Estimates for ideal, clean interfaces

1. TaN(10$\bar{1}$0) (P$\bar{6}$m2)/K$_{3}$As(10$\bar{1}$1) (P6$_{3}$/mmc): surrogate r²SCAN+rVV10 (remark: this method failed a lab check: work of separation) W$_{sep}$ 0.79 J m⁻²